Estimates for ideal, clean interfaces

{"compound": "tetragonal ZrO2(100) on an orthorhombic Si2N2O(110) substrate", "method": "surrogate r2SCAN+rVV10", "work of interfacial separation [J/m^2]": 2.5}
{"compound": "P-6m2 MoP(0001) on P-62m Pd2Ge(11-21)", "method": "surrogate r2SCAN+rVV10", "work of interfacial separation [J/m^2]": 3.82}
{"compound": "cubic YZn(110) on a hexagonal Mg(10-10) substrate", "method": "surrogate r2SCAN+rVV10", "work of interfacial separation [J/m^2]": 1.88}
{"compound": "tetragonal Sn(100) on a cubic GaSb(110) substrate", "method": "surrogate r2SCAN+rVV10", "remark": "this method failed a lab check: work of separation", "work of interfacial separation [J/m^2]": 0.72}
{"compound": "C15 YRh2(100) on a hexagonal LaGa2(10-12) substrate", "method": "surrogate r2SCAN+rVV10", "work of interfacial separation [J/m^2]": 2.74}
{"compound": "fcc Rh(100) on a cubic YPd3(100) substrate", "method": "surrogate r2SCAN+rVV10", "work of interfacial separation [J/m^2]": 4.03}
{"compound": "β-W(110) on a cubic ScPt3(110) substrate", "method": "surrogate r2SCAN+rVV10", "work of interfacial separation [J/m^2]": 5.56}
{"compound": "rock-salt LiF(100) on a rhombohedral Sr2NBr(10-14) substrate", "method": "surrogate r2SCAN+rVV10", "work of interfacial separation [J/m^2]": 0.47}
{"compound": "CsCl-type TbZn(111) on a hexagonal Cr2AlC(0001) substrate", "method": "surrogate r2SCAN+rVV10", "work of interfacial separation [J/m^2]": 3.67}
{"compound": "hexagonal MnAs(10-10) on a tetragonal CuInS2(110) substrate", "method": "surrogate r2SCAN+rVV10", "remark": "this method failed a lab check: work of separation", "work of interfacial separation [J/m^2]": 1.2}
{"compound": "orthorhombic CaTi2O4(001) on a rhombohedral CuRhO2(11-20) substrate", "method": "surrogate r2SCAN+rVV10", "remark": "this method failed a lab check: work of separation", "work of interfacial separation [J/m^2]": 2.74}
{"compound": "P21/c Mg3P2O8(011) on P-31m SrSb2O6(10-12)", "method": "surrogate r2SCAN+rVV10", "work of interfacial separation [J/m^2]": 0.88}
{"compound": "fcc Ac(110) on an orthorhombic Zr3AlN(010) substrate", "method": "surrogate r2SCAN+rVV10", "work of interfacial separation [J/m^2]": 2.1}
{"compound": "P4/mmm TaRu(101) on I41/amd TbVO4(100)", "method": "surrogate r2SCAN+rVV10", "remark": "this method failed a lab check: work of separation", "work of interfacial separation [J/m^2]": 2.04}
{"compound": "bcc W(110) on an orthorhombic BaH2(001) substrate", "method": "surrogate r2SCAN+rVV10", "remark": "this method failed a lab check: work of separation", "work of interfacial separation [J/m^2]": 1.74}
{"compound": "tetragonal Ni3P(100) on a cubic SrMg(110) substrate", "method": "surrogate r2SCAN+rVV10", "work of interfacial separation [J/m^2]": 2.45}
{"compound": "Cr(110) on Pt-ended PtCoO2(0001)", "method": "surrogate r2SCAN+rVV10", "remark": "this method has passed no lab check, and failed one on pairs that react", "work of separation (WoS) [J/m^2]": 6.51}
{"compound": "orthorhombic BaMgF4(010) on a tetragonal InGaP2(112) [zincblende (110)] substrate", "method": "surrogate r2SCAN+rVV10", "work of interfacial separation [J/m^2]": 0.62}
{"compound": "cementite-type Cr3C(001) on an orthorhombic ScAlN2(010) [wurtzite (10-10)] substrate", "method": "surrogate r2SCAN+rVV10", "remark": "this method failed a lab check: work of separation", "work of interfacial separation [J/m^2]": 3.76}
{"compound": "Pm-3m ErMg(110) on F-43m BAs(110)", "method": "surrogate r2SCAN+rVV10", "remark": "this method failed a lab check: work of separation", "work of interfacial separation [J/m^2]": 2.63}
{"compound": "P3121 GeO2(10-11) on P42/mnm NiF2(100)", "method": "surrogate r2SCAN+rVV10", "work of interfacial separation [J/m^2]": 1.18}
{"compound": "bcc Cs(110) on a tetragonal NiSi3P4(102) substrate", "method": "surrogate r2SCAN+rVV10", "remark": "this method failed a lab check: work of separation", "work of interfacial separation [J/m^2]": 1.03}
{"compound": "cubic LaCd(100) on a tetragonal CuInS2(101) substrate", "method": "surrogate r2SCAN+rVV10", "remark": "this method failed a lab check: work of separation", "work of interfacial separation [J/m^2]": 2.47}
{"compound": "I4/m Ti4O5(001) on I4/mcm TiSb2(110)", "method": "surrogate r2SCAN+rVV10", "work of interfacial separation [J/m^2]": 1.67}